Estimates for ideal, clean interfaces

Within surrogate r2SCAN+rVV10, P21/c MoO2(100) on R-3m Al4C3(0001) (remark: this method failed a lab check: work of separation) is found to have a work of separation of 1.54 J/m². orthorhombic NiB(110) deposited on cubic NbC(100) was studied in surrogate r2SCAN+rVV10, where its work of separation equals 2.43 J/m². Pb(111) deposited on KCl(001) (rock salt type) was studied in surrogate r2SCAN+rVV10 (remark: this method failed a lab check: a work of adhesion's change between two substrates), where its work of separation equals 0.23 J/m². Pd(001) on ZrO2(100) (polar orthorhombic hafnia structure) was studied in surrogate r2SCAN+rVV10 (remark: this method failed a lab check: a work of adhesion's change between two substrates), where its work of separation equals 1.35 J/m². Within surrogate r2SCAN+rVV10, cubic Na(110) deposited on tetragonal HfO2(001) (remark: this method failed a lab check: work of separation) is found to have a work of separation of 0.87 J/m². orthorhombic Sr3SiO(100) deposited on cubic ZrO2(110) was studied in surrogate r2SCAN+rVV10, where its work of separation equals 1.04 J/m². Within surrogate r2SCAN+rVV10, hexagonal LiPd(10-11) deposited on rhombohedral Ni3C(10-14) is found to have a work of separation of 3.14 J/m². Within surrogate r2SCAN+rVV10, orthorhombic CaAg(010) deposited on cubic HfIr3(111) is found to have a work of separation of 2.56 J/m². Within surrogate r2SCAN+rVV10, hexagonal TiSe(10-10) deposited on cubic Na2S(111) (remark: this method failed a lab check: work of separation) is found to have a work of separation of 0.2 J/m². Within surrogate r2SCAN+rVV10, I-42m Cu2CdSiTe4(001) on R-3m Ca2PI(10-14) is found to have a work of separation of 0.65 J/m². Within surrogate r2SCAN+rVV10, Pb(001) deposited on OsB2(110) (ruthenium diboride type) (remark: this method has passed no lab check, and failed one on pairs that react) is found to have a work of separation of 1.61 J/m². Within surrogate r2SCAN+rVV10, cubic NdPt2(111) deposited on cubic Th(111) is found to have a work of separation of 3.07 J/m². Within surrogate r2SCAN+rVV10, hexagonal WC(10-10) deposited on tetragonal ZnSb2O6(100) (remark: this method failed a lab check: work of separation) is found to have a work of separation of 1.83 J/m². Within surrogate r2SCAN+rVV10, orthorhombic PtGe(001) deposited on tetragonal RuO2(100) is found to have a work of separation of 1.49 J/m². Within surrogate r2SCAN+rVV10, cubic LaNi2(110) deposited on cubic BaSnO3(100) (remark: this method failed a lab check: work of separation) is found to have a work of separation of 2.98 J/m². rhombohedral Ni3S2(10-11) deposited on tetragonal SrHCl(001) was studied in surrogate r2SCAN+rVV10 (remark: this method failed a lab check: work of separation), where its work of separation equals 0.69 J/m².